| Formula | Space group | Case | Method | Remark | Result |
|---|---|---|---|---|---|
| ZnMg7Te7Se | Pmc21, No. 26 | Mg–Zn antisite pair, charge: 0 | ML-r2SCAN+rVV10 | - | ΔE for site exchange of a nearby atom pair -0.1 eV |
| Ra2CeO4 | Pbam | - | ML-r²SCAN | - | estimated energy gap 2.4 eV |
| BL InI(OH) | - | - | ML-r2SCAN+rVV10 | this method failed a lab check | separation work 0.31 J/m2 |
| Sr-terminated SrHfO3(010) (orthorhombic perovskite structure)–Bi(0001) interface | - | - | ML-r2SCAN+rVV10 | this method failed a lab check | work of interfacial separation per unit area 0.4 J/m2 |
| PtSr4O5 | Cccm, No. 66 | - | ML-r2SCAN+U+rVV10 | - | formation energy from the elements -2.6 eV atom⁻¹ |
| GeTiSe5 | P21/m, No. 11 | - | ML-r2SCAN+rVV10 | - | estimated energy gap 0.0 eV |
| rhombohedral Ba3Nb2O8(0001)/monoclinic As2Se3(010) heterostructure | - | - | ML-r2SCAN+rVV10 with HSE06 band edges | - | valence band step from As2Se3 to Ba3Nb2O8 -0.5 eV |
| Mo-terminated Mo3Si(001) (A15 structure)–Ir(111) interface | - | - | ML-r2SCAN+rVV10 | this method failed a lab check | work of interfacial separation per unit area 4.7 J/m2 |
| KLiSc2Te4 | Cmcm | (112) surface, from the bulk band edges | ML-r²SCAN | - | valence band maximum below the vacuum level 4.7 eV |
| LaSeAt | P4/nmm, No. 129 | (001) surface plane | ML-r2SCAN+rVV10 | - | surface formation energy 0.1 J/m2 |
| Ti3Ag3O8 | P4332, No. 212 | neutral O monovacancy, O-rich | ML-r²SCAN | - | defect formation enthalpy ΔH_f 1.1 eV |
| PbMnO2 | P41212 | neutral O vacancy, O-rich | ML-r2SCAN+U | - | defect formation enthalpy ΔH_f 3.9 eV |